Estimates only: a machine-learned model predicted what each named method would give, and no value below is a calculation or measurement. Some random noise has been added.

Result for a substitutional Ru atom as a nearest neighbour of a single F atom replacing Si in Si (Fd-3m), ML-estimated HSE06 level, defect-pair binding energy (all species neutral, positive for attraction): about 2.2 eV.
[ML-estimated HSE06] The trapping energy (energy released when the neutral cluster binds one more neutral interstitial) for silicon containing an extra O atom between lattice sites attached to a vacancy decorated with one In on adjacent substitutional sites is 2.4 eV.
What does ML-estimated HSE06 give for the binding energy of the added interstitial of the defect in silicon made by adding Ni at an interstitial site to a vacant site bordered by two Al in substitutional positions (remark: all defects neutral)? 2.31 eV.
If ML-estimated HSE06 is used for the nearest-neighbour configuration of an extra Ru atom between lattice sites and Li occupying one Si site in silicon, the resulting neutral-pair binding energy (positive when the pair is more stable than its separate neutral parts) is 2.7 eV.
The value we adopt for the ML-estimated HSE06 binding energy (energy released when two neutral defects form a neutral pair) of a vacancy on the Ge sublattice in SiGe (F-43m) after capturing interstitial Zr is about 2.64 eV.
ML-estimated HSE06 predicts the interstitial-to-cluster binding energy for a vacancy with two Sb on neighbouring lattice sites in Si after capturing interstitial Zr (remark: all defects neutral) to be about 2.4 eV.
Evaluating the interstitial detachment energy (cost of moving the added interstitial far from the cluster, all species neutral) for interstitial Li attached to a monovacancy with one Ge substituted in its first shell in silicon with ML-estimated HSE06 gives about 1.7 eV.
